Surrogate-model predictions

* beta-Si3N4, N vacancy paired with an extra, interstitial O atom: surrogate HSE06 (remark: shallow levels aren't counted) -1/-3 level, VBM-referenced 4.81 eV
* wurtzite GaN, vacancy of Ga next to interstitial Li: ML-estimated HSE06 binding energy (positive if they attract) (v_Ga(-2) + Li_i(+1) → v_Ga–Li_i(-1)) 2.62 eV
* zinc-blende GaP, complex of aluminum at a gallium site and a C_i interstitial: ML-HSE06 reaction energy gain for Al_Ga(0) + C_i(0) → Al_Ga–C_i(0) 0.37 eV
* α-Al2O3, Zr on Al's site next to interstitial Ni: surrogate HSE06 (remark: shallow levels aren't counted) ε(+4/+3) referenced to the valence band edge 0.3 eV